This document contains no calculations or measurements, only machine-learned estimates of what each named method would give. Some random noise has been added.

For the Sb-on-Si substitution located at the SiGe(110)/La3In boundary (remark: an idealized interface), ML-predicted r2SCAN gives the segregation energy per atom (most stable interface position minus a position inside the semiconductor) as -1.0 eV.
Applied to the nearest-neighbour configuration of the Bi-on-Si substitution and substitutional Fe on the Si site in SiGe, ordered as zinc blende (the real alloy is random), ML-predicted HSE06 gives the association energy (energy released on pairing, with all species neutral) as 1.16 eV.
In the case of an interstitial O atom at the interface that Si3Ge(001) forms with amorphous Ga2O3 (remark: an idealized interface; a learned potential made the glass), the segregation energy (minimum dopant energy over interface sites minus its energy within the semiconductor) from ML-predicted r2SCAN is about -0.6 eV.
With exchange and correlation described by ML-predicted r2SCAN, the bulk-to-interface transfer energy (dopant energy at the best interface site minus that in the semiconductor) for Se on the Si sublattice at the Si(110) face beneath a layer of Ag (remark: an idealized interface) is -2.4 eV.
Next is Cu(111) on Sc-ended aluminium diboride-type ScB2(0001) with 2.6e14 atoms/cm² of C where the two meet (remark: not checked against measurements), where ML-predicted r2SCAN puts the interfacial work of separation (both surfaces relaxed, impurity retained by the one that binds it more strongly) at about 3.36 J/m².
With the ML-predicted r2SCAN+rVV10 functional, the work of adhesion (energy per area to part the interface into relaxed surfaces, leaving the impurity where the energy is lower) for an overlayer of Pb(111) on scheelite-type CaMoO4(112) with 1.0e15 atoms/cm² of F at the buried interface (remark: this method failed a lab check: a work of adhesion's change between two substrates) works out to 0.64 J/m2.
Estimated pairwise binding energy for the nearest-neighbour configuration of Pd substituting for Ge and the Cu_i defect in germanium (remark: all defects neutral) (ML-predicted HSE06): about 1.50 eV.
In ML-predicted HSE06, the sequential binding energy (energy with which the preformed neutral cluster holds one further neutral interstitial) associated with C at an interstitial site trapped by a vacant site bordered by one N in substitutional positions in germanium is 3.43 eV.
